Approximate values from a learned model for possibly hypothetical materials (not calculations)

[ML-r2SCAN meta-GGA] Ba2SrWO6 (Fm-3m), at 300 K: phonon frequency below which 90% of the heat is carried = 315 cm-1
[ML-r2SCAN meta-GGA] orthorhombic Mg4N2S (Cmcm), temp. 300 K: phonon frequency below which 90% of the heat is carried = 313 cm-1
[ML-r2SCAN+U] layered perovskite rubidium tetrafluoromanganate(II), temp. 300 K: phonon frequency below which 90% of the heat is carried = 231 cm-1
[ML-r2SCAN meta-GGA] Ga2AsN (I-42d), at 300 K: phonon frequency below which 90% of the heat is carried = 142 cm-1
[ML-r2SCAN+U] ZnCuF4 (Cmmm), at 300 K: phonon frequency below which 90% of the heat is carried = 218 cm-1
[ML-r2SCAN meta-GGA] cubic Cd3OCl4 (P213), temp. 300 K: phonon frequency below which 90% of the heat is carried = 73.4 cm-1
[ML-r2SCAN+rVV10] trigonal Ca2SnSe3 (P-3m1), temp. 300 K: phonon frequency below which 90% of the heat is carried = 144 cm-1
[ML-r2SCAN+U] monoclinic Ba3Ti20O40 (C2/m), temp. 300 K: phonon frequency below which 90% of the heat is carried = 255 cm-1
[ML-r2SCAN meta-GGA] monoclinic SrZrPt2O7 (C2), temp. 300 K: phonon frequency below which 90% of the heat is carried = 156 cm-1
[ML-r2SCAN meta-GGA] rhombohedral CsPF6 (cesium hexafluorophosphate) (R-3m), temp. 300 K: phonon frequency below which 90% of the heat is carried = 243 cm-1
[ML-r2SCAN meta-GGA] rhombohedral ZnGa2SnO6 (R3), temp. 300 K: phonon frequency below which 90% of the heat is carried = 165 cm-1
[ML-r2SCAN+rVV10] monoclinic PdS2 (palladium disulfide) (P21/c), temp. 300 K: phonon frequency below which 90% of the heat is carried = 147 cm-1
[ML-r2SCAN meta-GGA] SrLa2Si3O10 (P21/m), at 300 K: phonon frequency below which 90% of the heat is carried = 214 cm-1
[ML-r2SCAN+rVV10] triclinic RbTaAlSe5S2 (P1), temp. 300 K: phonon frequency below which 90% of the heat is carried = 103 cm-1
[ML-r2SCAN meta-GGA] cubic Ca3NF3 (Pm-3m), temp. 300 K: phonon frequency below which 90% of the heat is carried = 230 cm-1
[ML-r2SCAN meta-GGA] rhombohedral AuLaO2 (R-3m), temp. 300 K: phonon frequency below which 90% of the heat is carried = 122 cm-1
[ML-r2SCAN meta-GGA] Li3Si5P6 (I-43m), at 300 K: phonon frequency below which 90% of the heat is carried = 246 cm-1
[ML-r2SCAN+U] rhombohedral Zn2Fe3YO8 (R-3m), temp. 300 K: phonon frequency below which 90% of the heat is carried = 168 cm-1
[ML-r2SCAN meta-GGA] monoclinic Cd2TbBiO6 (P21/c), temp. 300 K: phonon frequency below which 90% of the heat is carried = 169 cm-1
[ML-r2SCAN meta-GGA] cubic Sr2TlSbO6 (Fm-3m), temp. 300 K: phonon frequency below which 90% of the heat is carried = 316 cm-1
[ML-r2SCAN+U] Ba2RhSbO6 (C2/c), at 300 K: phonon frequency below which 90% of the heat is carried = 218 cm-1
[ML-r2SCAN+rVV10] tetragonal AgHg2AlSe4 (I-42m), temp. 300 K: phonon frequency below which 90% of the heat is carried = 113 cm-1
[ML-r2SCAN+rVV10] tetragonal ZnAlBiSe4 (I-4), temp. 300 K: phonon frequency below which 90% of the heat is carried = 76 cm-1
[ML-r2SCAN meta-GGA] trigonal ordered Mg0.2Zn0.8Te (P3m1), temp. 300 K: phonon frequency below which 90% of the heat is carried = 69.0 cm-1